None of the values below was calculated or measured; each is a machine-learned estimate of what the named method would yield. Some random noise has been added.

Property: binding energy (cost of moving the two defects far apart, all species neutral); system: an interstitial Nb atom trapped at a single Zn vacancy in zinc-blende ZnS; ML-estimated HSE06 value: about 6.52 eV.
For an extra Ta atom between lattice sites with Mn on the Si sublattice as its nearest neighbour in HfSiO4, the defect binding energy (pair and separate parts all uncharged, positive means bound) expected from ML-estimated HSE06 is 7.08 eV.
For a defect pair in wurtzite ZnO with one B atom in an interstitial position next to interstitial C, the association energy (energy released on pairing, with all species neutral) at the ML-estimated HSE06 level of theory is about 2.4 eV.
As for an extra Na atom between lattice sites in the first coordination shell of an extra Mn atom between lattice sites in GaAs, the neutral-pair binding energy with ML-estimated HSE06 comes out at 0.49 eV.
